crystal & space group & system & functional & remark & result \\
\hline
Cu$_{2}$ZnSiTe$_{2}$S$_{2}$ & C2 & As at the Si position & ML-HSE06 & further charges may be stable & charge-state transition level (-/0) referenced to the VBM 1.02 eV \\
amorphous Si$_{0.54}$Lu$_{0.29}$Al$_{0.17}$O$_{0.998}$N$_{0.514}$ & - & - & ML-r2SCAN with HSE06's shift & a learned potential made the glass; this method failed a lab check & estimated band gap energy by the Tauc method 4.89 eV \\
amorphous As$_{22}$Si$_{7}$Te$_{37}$S$_{34}$ & - & - & ML-r2SCAN with HSE06's shift & a learned potential made the glass; this method failed a lab check & estimated band gap energy by the Tauc method 0.92 eV \\
V-Ru-Co compound V$_{2}$Ru$_{6}$Co & I4/mmm & - & ML-r²SCAN & - & estimated energy band gap 0.00 eV \\
LaPr$_{2}$Sc$_{2}$In$_{2}$BiO$_{12}$ & R3 & - & ML-r2SCAN+U & - & modulus of elasticity in shear 66 GPa \\
2L-CaCl(OH) & - & - & ML-r2SCAN+rVV10 & this method failed a lab check & work of adhesion 0.395 J/m2 \\
vanadium magnesium nickel fluoride (VMgNiF$_{6}$) & C2/c & (001)-oriented surface, from the bulk band edges & ML-r2SCAN+U & - & valence band maximum below the vacuum level 4.97 eV \\
HfNi5Pt6 & Cmmm & - & ML-r²SCAN & - & ω$_{p}$ 4.60 eV \\
francium thallium indium fluoride (Fr$_{2}$TlInF$_{6}$) & Fm$\bar{3}$m & neutral vacancy on the Tl sublattice, Tl-rich chemical potentials & ML-r²SCAN & - & defect formation energy 3.00 eV \\
orthorhombic InGaN$_{2}$(010) [wurtzite (10-10)]/chalcopyrite CuBS$_{2}$(101) interface, coincidence cell 2 & - & - & ML-r2SCAN+rVV10 & this method failed a lab check & interfacial work of separation 1.43 J/m2 \\
KBaFeO3 & Cmce & at 300 K & ML-r2SCAN+U & - & κ$_{L}$ (isotopically pure) 1.27 W m-1 K-1 \\
amorphous 46.2SiO$_{2}$–46.2HfO$_{2}$–7.5Al$_{2}$O$_{3}$ (mol%) & - & - & ML-r²SCAN & a learned potential made the glass & low-frequency dielectric constant 9.1 \\
crystalline CdTc on amorphous ZrO2 with 2 O/nm² between them & - & - & ML-r²SCAN & a learned potential made the glass & unrelaxed work of separation 2.04 J/m2 \\
TiSb(AsO$_{4}$)$_{3}$ & R$\bar{3}$ & - & ML-r2SCAN+U+rVV10 & - & estimated energy band gap 3.49 eV \\
NaZr2Ta3Ge6 & C2/m & (001) surface & ML-r²SCAN & - & meta-GGA (r2SCAN) adsorption energy for *H -0.06 eV \\
cubic KY$_{3}$F$_{10}$ & - & Hf at the Y position & ML-HSE06 & further charges may be stable & charge-state transition level (-/0) referenced to the VBM 8.45 eV \\
bcc Ra(110) on top of hexagonal GaN(0001)A, coincidence cell 2 & - & - & ML-r2SCAN+rVV10 with HSE06 band edges & this method failed a lab check & electron Schottky barrier 0.97 eV \\
amorphous La60Zr32Ge8 oxide & - & - & ML-r2SCAN with HSE06's shift & a learned potential made the glass; this method failed a lab check & estimated band gap energy by the Tauc method 5.18 eV \\
zinc hafnium nitride (ZnHfN) & P3 & - & ML-PBEsol & - & electrical resistivity at 300 K 34.5 micro-ohm cm \\
MgSi$_{2}$Se$_{5}$(110) slab & P$\bar{1}$ & - & ML-r2SCAN+rVV10 & - & valence band maximum below the vacuum level 6.04 eV \\
barium mercury palladium oxide (Ba$_{4}$HgPd$_{3}$O$_{11}$) & C2/m & (110)-oriented surface, from the bulk band edges & ML-r²SCAN & - & valence band maximum below the vacuum level 4.09 eV \\
AgGaGeS4 & I-4 & Al on Ge's site & ML-r2SCAN with HSE06 band edges & further charges may be stable & charge-state transition level (0/+) referenced to the VBM 0.22 eV \\
amorphous SiO$_{2}$/HfO$_{2}$ gate stack with 75% Nb–25% Ti oxide dipole layer & - & - & ML-r²SCAN & a learned potential made the glass; this method failed a lab check; the HfO2 is largely crystalline & Vth change -0.199 V \\
NaNiPO$_{4}$ & P$\bar{4}$2$_{1}$m & - & ML-r2SCAN+rVV10 & without LO-TO splitting & highest Γ-point phonon frequency 1138 cm-1 \\